Machine-learning estimates (not first-principles results).

With ML-r2SCAN+U+rVV10 shifted to the HSE06 gap, we obtain for Cu$_{3}$Si$_{2}$O$_{9}$H$_{4}$ (P-42$_{1}$m, tetragonal) an efficiency of an ideal solar cell 0.5 μm thick by direct absorption of 0.0 %.
Calculations on ZrIrW (P-62m) with ML-r2SCAN yield a width of hyperbolic range of 0.000 eV.
With ML-r2SCAN, we obtain for AuLa$_{3}$O$_{6}$ (P-3, trigonal) a highest polar longitudinal frequency of 615 cm-1.
With ML-r2SCAN, we obtain for zinc orthogermanate (Zn$_{2}$GeO$_{4}$) (Imma, orthorhombic) a vibrational free energy (50 K) of 66.9 meV/atom.
Calculations on Al$_{2}$ZnCu$_{8}$ (P4$_{2}$/mmc, tetragonal) with ML-r2SCAN yield an interband ε2 (0.75 eV) of 20.9.
Calculations on Zr$_{3}$La$_{2}$K$_{2}$O$_{10}$ (I4/mmm, tetragonal) with ML-r2SCAN yield a total infrared intensity of 17268 km/mol.
Calculations on the $\mathrm{Va_{Ag}}^{×}$ defect in CdAg$_{2}$SiTe$_{2}$Se$_{2}$ (C2, monoclinic) with ML-r2SCAN+rVV10 yield a change of the net moment by a vacancy of 0.001 μB.
With ML-r2SCAN+U shifted to the HSE06 gap, we obtain for V$_{5}$CuO$_{12}$ (C2, monoclinic) an onset of direct absorption at 10 per μm of 1.56 eV.
Calculations on AlFe$_{3}$B$_{2}$PtO$_{11}$ (R3, rhombohedral) with ML-r2SCAN+U yield a gap slope with pressure of 13 meV/GPa.
With ML-r2SCAN, we obtain for CaY2Au4Ge (R-3m) a plasmonic quality −ε1/ε2 at 633 nm of 0.32.
Calculations on HfO$_{2}$-Al$_{2}$O$_{3}$-Ta$_{2}$O$_{5}$ glass (molar ratio 78.8:15.8:5.5) with ML-r2SCAN+rVV10 (remark: a learned potential made the glass) yield a mean coordination of the cations of 5.95.
With ML-r2SCAN+U, we obtain for NbFeRa$_{2}$O$_{6}$ (P2$_{1}$/c, monoclinic) a mean phonon frequency of 286 cm-1.